| Compound | Symmetry | Method | Remark | Result |
|---|---|---|---|---|
| 1L-WSi2N4 on a TaS2 electrode | - | ML-r2SCAN+rVV10 with HSE06 band edges | this method failed a lab check | n-type SBH 2.40 eV |
| tetragonal CuSi3 (113) | P-4m2 | ML-r2SCAN+rVV10 | - | E_surf 1.30 J m-2 |
| orthorhombic Ag2Sc4Y2CN | Imm2 | ML-DFT (r2SCAN) | - | predicted band gap E_g 0.00 eV |
| orthorhombic ZnGe2O5 | Cmcm | ML-hybrid DFT (HSE06) | - | total (electronic + ionic) dielectric constant 13.2 |